* Cd12Bi7Te2 (C2/m), (112) surface: ML-r2SCAN work function Φ 4.4 eV
* Rb2Se2 (P-62m, no. 189), P_Se defect: ML-r2SCAN+rVV10 with HSE06 band edges (remark: further charges may be stable) (+1/0) charge transition level above the VBM 0.4 eV
* Gd2Sn2Te2Se3 (P-3m1), (0001) surface: ML-r2SCAN+rVV10 ionization energy 5.4 eV
* PtIr2Te6 (C2/m, no. 12): ML-r2SCAN Drude plasma energy ħΩ_p 2.4 eV
* amorphous Fe55La32Ni7Si6: ML-r2SCAN (remark: a learned potential made the glass; the modulus is about 15% above a fully relaxed glass's) elastic modulus (E) 54 GPa
* CuP4S3Br (P-1, no. 2): ML-r2SCAN+rVV10 electron effective mass m* 1.9 m_0
* amorphous Ta-Ti-O-N (cation ratio Ta:Ti = 58:42, N/(N+O) = 0.5): ML-r2SCAN+rVV10 (remark: a learned potential made the glass) mass density 7.3 g/cm³
* In0.75Ga0.25As0.8125Sb0.1875–InAs heterointerface on a (001) In0.875Al0.125As substrate: ML-HSE06 + SOC (remark: this method failed a lab check) valence-band offset (In0.75Ga0.25As0.8125Sb0.1875 minus InAs) 0.2 eV
* Lu3O4Br (Cmcm): ML-r2SCAN bulk modulus K 106 GPa
* Mg2BaSe3 (P21/m): ML-r2SCAN+rVV10 (remark: without LO-TO splitting) highest phonon wavenumber at q = 0 (without LO–TO splitting) 326 cm^-1
* Ba3SnN (P63/mmc, no. 194): ML-r2SCAN intrinsic resistivity at 300 K 154 micro-ohm cm
* C12H10N2O (Pc): ML-r2SCAN+rVV10 formation energy from the elements 0.0 eV atom⁻¹